Rough figures, taken from calculations and perturbed at random.

The predicted CBM of the film relative to the substrate for cubic beryllium sulfide (110) with a trigonal Hf₂N₂S(01-11) overlayer, using approximate r2SCAN+rVV10 with HSE06 band edges, is -2.0 eV.
Property: migration barrier for 3D percolation; system: vacancy-assisted diffusion of substitutional nitrogen on germanium sites in Ge (germanium) (No. 227, diamond-cubic, 2- charge state, unpaired electrons: 1) (remark: The search reached its limit of time before it had tried every likely hop, so a lower path is likelier than usual; r2SCAN's barrier changed by +0.30 eV from the smaller supercell to the larger, so it may not be converged in the cell's size; At the lowest form or the saddle a carrier is only weakly bound, and spreads over much of the supercell); approximate HSE06 value: 2.45 eV.
For tellurium-site phosphorus paired with a vacancy on the tellurium sublattice in ZnTe (zinc telluride) (No. 216) (remark: the host may rearrange around P_Te–v_Te(-1); P_Te–v_Te can rearrange into a lower defect; v_Te can rearrange into a lower defect), we find the approximate r2SCAN association energy for P(Te)⁻¹ + V(Te)⁰ -> (P(Te)-V(Te))⁻¹ (> 0 is attractive) to be about 0.43 eV.
Going by approximate r2SCAN, the minimum energy found with respect to the nearest pair for charge -4 and defect–defect distance 4.02 Å for oxygen-site carbon paired with hafnium-site calcium in baddeleyite-type hafnium oxide should be about -0.89 eV.
The association energy for neutral defects (> 0 is attractive) for oxygen-site nitrogen paired with tin-site sodium in romarchite (tin monoxide), according to approximate HSE06, is about -1.27 eV.
Applied to oxygen-site fluorine paired with germanium-site phosphorus in alpha-quartz germanium dioxide (No. 152) (remark: F_O–P_Ge(0) has rearranged away from the named sites), approximate HSE06 gives the association energy for neutral defects (> 0 is attractive) as 1.9 eV.
Going by approximate r2SCAN+rVV10 with HSE06 band edges, the CBM of the film relative to the substrate for Ia-3 Tm2O3(110) on R-3c LaAlO3(11-20) (remark: 4f levels left out) should be 1.7 eV.
The entry for oxygen-site nitrogen paired with interstitial hydrogen in sapphire (alumina) records the approximate r2SCAN metastable E(+3/+2) - E_VBM as about -0.5 eV.
